Values estimated by a neural network for materials that may not exist

crystal  theory  W_ad (unrelaxed) [J/m²]
Nb(110)/GaSe monolayer  ML-r2SCAN+rVV10  3.68
Pd(100)/phosphorene monolayer  ML-r2SCAN+rVV10  3.11
TiTe2/GaSe monolayer  ML-r2SCAN+rVV10  0.25
In(001)/GaTe monolayer  ML-r2SCAN+rVV10  0.31
Tl(10-10)/PbI2 monolayer  ML-r2SCAN+rVV10  0.25
ZrSiTe/ZrNCl monolayer  ML-r2SCAN+rVV10  0.22
NiSi2(111)/SnSe monolayer  ML-r2SCAN+rVV10  0.98
Pd(110)/GaSe monolayer  ML-r2SCAN+rVV10  1.24